A machine-learned model estimated all of the following values to approximate the stated functional; they are not calculations or measurements. Some random noise has been added.

The ML-r²SCAN relaxed separation energy per unit area for ruthenium aluminide (110) bonded to rock salt-type titanium carbide (001) with 9.4 H atoms per square nanometre in between (remark: not checked against measurements) is about 1.23 J m⁻².
In this work, the relaxed work of separation (cost per unit area of detaching the film, with the impurity on the more favourable face) for the cobalt(0001)/TaN-ended ε-Fe2N-type ditantalum nitride (-12-11) stack with 4.9 atoms of O per square nanometre between the layers (remark: this method has passed no lab check, and failed one on pairs that react) at the ML-r2SCAN+rVV10 level is 2.4 J m⁻².
Estimated relaxed work of adhesion for the interface between iridium(111) and Sr-ended orthorhombic perovskite-type strontium hafnate (010) containing a sheet density of 9.0e14 O atoms per cm² (remark: not checked against measurements) (ML-r²SCAN): 0.6 J m⁻².
At the ML-r2SCAN+rVV10 level, the relaxed interfacial work of separation for titanium nitride (001)/FeSi-type cobalt monosilicide (001) with H at a coverage of 0.50 ML between film and substrate (remark: this method has passed no lab check, and failed one on pairs that react) is 0.9 J m⁻².
The ML-r2SCAN+rVV10 result for the relaxed separation energy per unit area of the titanium nitride (001)/rhombohedral perovskite-type lanthanum aluminate (11-20) junction incorporating Cl at a coverage of 0.17 ML (remark: this method failed a lab check: a work of adhesion's change between two substrates) is about 1.0 J m⁻².
If ML-r²SCAN is used for the sodium(110)/titanium disilicide (001) (C54 type) boundary decorated with 7.1 atoms of F per square nanometre (remark: not checked against measurements), the resulting relaxed separation work is 0.9 J m⁻².
With exchange and correlation described by ML-r²SCAN, the relaxed separation work for an overlayer of platinum(111) on rutile-type tin dioxide (101) with F at a dose of 5.5e14 cm^-2 at the buried interface (remark: not checked against measurements) is 1.35 J m⁻².
For nickel(001) on X2 oxyorthosilicate-type yttrium orthosilicate (-111) with Cr at a dose of 4.0e14 cm^-2 between them (remark: not checked against measurements), we find the ML-r²SCAN impurity-modified work of separation to be about 1.0 J m⁻².
The short answer is that the ML-r²SCAN relaxed separation work for the nickel(111)-on-spinel-type zinc aluminate (001) interface carrying Cl at 0.40 monolayer coverage (remark: not checked against measurements) is about 0.02 J m⁻².
Q: What is the ML-r2SCAN+rVV10 film-substrate work of separation (including relaxation, with the impurity remaining on the surface where it is more stable) for titanium nitride (001) deposited over a sheet density of 1.2e15 C atoms per cm² on Hf-ended orthorhombic perovskite-type strontium hafnate (101) (remark: this method failed a lab check: a work of adhesion's change between two substrates)? A: about 1.0 J m⁻².
What does ML-r²SCAN give for the relaxed work of adhesion of tin(100) on rock salt-type zirconium nitride (001) with N at a dose of 7.6e14 cm^-2 trapped beneath the film (remark: not checked against measurements)? 1.15 J m⁻².
Within the ML-r2SCAN+rVV10 approximation, the relaxed film-substrate work of separation for titanium aluminide (101) on rutile-type iridium oxide (100) with F at a dose of 2.8e14 cm^-2 trapped beneath the film (remark: this method has passed no lab check, and failed one on pairs that react) takes the value about 4.7 J m⁻².
For reference, the ML-r2SCAN+rVV10 relaxed work of separation for molybdenum(110)/matlockite-type lanthanum oxychloride (001) with C at 9.5 atoms per nm² between film and substrate (remark: this method failed a lab check: a work of adhesion's change between two substrates) is about 0.4 J m⁻².
According to ML-r2SCAN+rVV10, the interfacial work of separation (both surfaces relaxed, impurity retained by the one that binds it more strongly) for alumina(0001) (corundum type) coated with iridium(001), with 8.5 B atoms per square nanometre at the boundary (remark: this method failed a lab check: a work of adhesion's change between two substrates) equals 2.15 J m⁻².
